Estimates for ideal, clean interfaces

Pm-3m PrHg(110) on R-3c LaAlO3(10-14) / ML-r2SCAN+rVV10 (remark: this method failed a lab check: work of separation) / work of separation 1.7 J m⁻²
cubic GeTe(110) on tetragonal MnO2(100) / ML-r2SCAN+rVV10 / work of separation 1.1 J m⁻²
orthorhombic Fe3Al2Si4(010) on α-ZnAl2S4(110) / ML-r2SCAN+rVV10 (remark: this method failed a lab check: work of separation) / work of separation 1.5 J m⁻²
Pm-3m TlCl(110) on I4/mmm Ba2ZrO4(001) / ML-r2SCAN+rVV10 / work of separation 0.6 J m⁻²
scheelite-type CaZnF4(101) on hexagonal WS2(0001) / ML-r2SCAN+rVV10 / work of separation 0.3 J m⁻²
Al(001) in contact with Ta2B(101) / ML-r2SCAN+rVV10 (remark: this method has passed no lab check, and failed one on pairs that react) / work of separation 4.1 J m⁻²
cubic Mo3Ge(100) on C15 LuIr2(100) / ML-r2SCAN+rVV10 / work of separation 4.5 J m⁻²
tetragonal TaAs(001) on antifluorite K2Te(111) / ML-r2SCAN+rVV10 (remark: this method failed a lab check: work of separation) / work of separation 0.7 J m⁻²
hexagonal Ho(10-10) on hexagonal NiSb(10-11) / ML-r2SCAN+rVV10 / work of separation 3.4 J m⁻²
orthorhombic W2C(010) on hexagonal Ta5N6(0001) / ML-r2SCAN+rVV10 / work of separation 3.3 J m⁻²
orthorhombic Ni3B(010) on rhombohedral Ba3As2O8(0001) / ML-r2SCAN+rVV10 (remark: this method failed a lab check: work of separation) / work of separation 1 J m⁻²
Al3Sc(111) in contact with MgB2(10−11) / ML-r2SCAN+rVV10 (remark: this method has passed no lab check, and failed one on pairs that react) / work of separation 2.5 J m⁻²